Estimates, from a fitted model

# ML-estimated electrical resistivity [μΩ cm]
Ru0.85Os0.15 9
La3Pt23In11 64
Cr2Zr4O 160
Mo2Co 55
CeRhIn4 34
Ca4Ag15Si2 23
Al5Se3 (space group I4/mcm) 66
SmReC2 160
AgLaSi 140
Pt0.95Ru0.05 17
YCo4Sb9Sn3 130
Tm6CoSb2 (space group P-62m) 130
LaCo2Pb2 60
Ta2Te24Mo18Au3 280
Ba2Sn3Rh 110
TiRhGe (space group F-43m) 270
HfNbTaTiLaC5 68
Lu1.8Dy0.2In 90
Mn6BeNb2Ga 110
Na2B0.05Mg0.95Pb 420
Fe13Nb 38
Ti4InN3 (space group P63/mmc) 130
GeAl5Pd3 (space group Pnma) 31
CePtIn3.7Zn0.3 42